Estimates for ideal, clean interfaces

ML-predicted r²SCAN+rVV10 predicts that the trigonal SiO₂(011̄1)/hexagonal CdS(112̄0) interface has an ideal work of separation (W_sep) of 0.62 J m-2.
ML-predicted r²SCAN+rVV10 predicts that the Mg(101̄0)/ScGe₂(010) interface has an ideal work of separation (W_sep) of 1.95 J m-2.
ML-predicted r²SCAN+rVV10 predicts that the Ti₅Te₄(100)/Co₂B(110) interface has an ideal work of separation (W_sep) of 2.49 J m-2.
ML-predicted r²SCAN+rVV10 gives the ThSe(100)/Zr(0001) interface an ideal work of separation (W_sep) of 2.06 J m-2.
ML-predicted r²SCAN+rVV10 predicts that the Te(101̄0)/ZnRh₂O₄(110) interface has an ideal work of separation (W_sep) of 1.69 J m-2.
ML-predicted r²SCAN+rVV10 gives Cmcm CaPtO3(010) on R-3m RbLaO2(0001) an ideal work of separation (W_sep) of 1.06 J m-2.
ML-predicted r²SCAN+rVV10 gives the TaGe₂(101̄1)/Rh(110) interface an ideal work of separation (W_sep) of 4.69 J m-2.
ML-predicted r²SCAN+rVV10 gives Ti(0001) deposited on W₂B(101) (remark: this method has passed no lab check, and failed one on pairs that react) a separation work of 5.79 J m-2.
ML-predicted r²SCAN+rVV10 predicts that the LaSF(101)/NaErS₂(101̄4) interface has an ideal work of separation (W_sep) of 1.06 J m-2.
ML-predicted r²SCAN+rVV10 gives the NbP(001)/YZn(100) interface an ideal work of separation (W_sep) of 3.5 J m-2.
ML-predicted r²SCAN+rVV10 gives the TiIr₃(110)/W₂B(101) interface an ideal work of separation (W_sep) of 6.99 J m-2.
ML-predicted r²SCAN+rVV10 gives the SrTl(110)/K₂MgH₄(001) interface (remark: this method failed a lab check: work of separation) an ideal work of separation (W_sep) of 0.37 J m-2.
ML-predicted r²SCAN+rVV10 gives Fm-3m Pt(110) on Pnma PtSi(101) an ideal work of separation (W_sep) of 4.11 J m-2.
ML-predicted r²SCAN+rVV10 gives P6/mmm ThIr5(10-10) on I4/mmm Ca4As2O(101) (remark: this method failed a lab check: work of separation) an ideal work of separation (W_sep) of 2.17 J m-2.
ML-predicted r²SCAN+rVV10 predicts that the TiB(001)/In₆S₇(001) interface (remark: this method failed a lab check: work of separation) has an ideal work of separation (W_sep) of 2.44 J m-2.
ML-predicted r²SCAN+rVV10 predicts that Fddd TiGe2(111) on P-62m Pt2Ge(10-10) has an ideal work of separation (W_sep) of 2.68 J m-2.